Machine-learning estimates, not calculations

| Formula | Theory | Remark | Ideal work of separation [J/m2] |
|---|---|---|---|
| R-3 Mo3Te4(10-11) on R-3c AlF3(01-12) | ML-predicted r2SCAN+rVV10 | this method failed a lab check: work of separation | 0.42 |
| orthorhombic Ag3Sn(001)/hexagonal LaGa2(0001) | ML-predicted r2SCAN+rVV10 | - | 2.13 |
| Fm-3m Yb(111) on P63/mmc Ta2AlC(0001) | ML-predicted r2SCAN+rVV10 | - | 3.03 |
| monoclinic Hf2Te(100)/B1 HoS(100) | ML-predicted r2SCAN+rVV10 | - | 1.18 |
| P-3m1 Ta2C(01-11) on P4/nmm BaZrN2(001) | ML-predicted r2SCAN+rVV10 | this method failed a lab check: work of separation | 1.15 |
| P63/mmc Ho(0001) on P63/mmc Lu(10-11) | ML-predicted r2SCAN+rVV10 | - | 2.58 |
| P-62m Pt2Ge(10-10) on I-42d SiO2(110) | ML-predicted r2SCAN+rVV10 | this method failed a lab check: work of separation | 1.51 |
| Fm-3m Co2FeSi(111) on Pm-3m TmTl(111) | ML-predicted r2SCAN+rVV10 | - | 3.25 |
| P-6m2 TaN(10-10) on Fm-3m KCl(100) | ML-predicted r2SCAN+rVV10 | this method failed a lab check: work of separation | 0.3 |
| hexagonal Hf(10-10)/tetragonal TiGa3(101) | ML-predicted r2SCAN+rVV10 | - | 3.31 |
| tetragonal RbAgO(110)/trigonal SrMg2Bi2(10-11) | ML-predicted r2SCAN+rVV10 | - | 0.66 |
| baddeleyite-structured ZrO2(111)/Y(0001) interface | ML-predicted r2SCAN+rVV10 | this method failed a lab check: a work of adhesion's change between two substrates | 1.93 |
| trigonal CaMg2N2(0001)/monoclinic Bi2O3(010) | ML-predicted r2SCAN+rVV10 | - | 0.61 |
| P63/mmc Sr(10-10) on P42/nmc ZrO2(101) | ML-predicted r2SCAN+rVV10 | this method failed a lab check: work of separation | 0.86 |
| hexagonal Hf(0001)/hexagonal SrPd5(10-10) | ML-predicted r2SCAN+rVV10 | - | 5.04 |
| hexagonal Ho(10-10)/wurtzite-derived Zn2PN3(100) | ML-predicted r2SCAN+rVV10 | this method failed a lab check: work of separation | 2.52 |
| VN(110)/CuAu(101) interface | ML-predicted r2SCAN+rVV10 | this method has passed no lab check, and failed one on pairs that react | 2.25 |
| hexagonal MoP(10-10)/rhombohedral RbHoO2(10-11) | ML-predicted r2SCAN+rVV10 | this method failed a lab check: work of separation | 0.54 |
| Fm-3m NdSe(100) on Fm-3m RbF(100) | ML-predicted r2SCAN+rVV10 | this method failed a lab check: work of separation | 0.4 |
| Fm-3m Co(100) on Pmn21 Ag3AsS4(010) | ML-predicted r2SCAN+rVV10 | this method failed a lab check: work of separation | 2.01 |
| cubic YB12(110)/cubic GaP(110) | ML-predicted r2SCAN+rVV10 | this method failed a lab check: work of separation | 2.25 |
| monoclinic Cu6Sn5(100)/cubic MgTe2(110) | ML-predicted r2SCAN+rVV10 | this method failed a lab check: work of separation | 1.09 |
| cubic Co2MnSi(111)/tetragonal TiSb2(101) | ML-predicted r2SCAN+rVV10 | - | 3.13 |
| I-42d MgGeP2(001) on P63/mmc SrCuAs(10-10) | ML-predicted r2SCAN+rVV10 | - | 1.44 |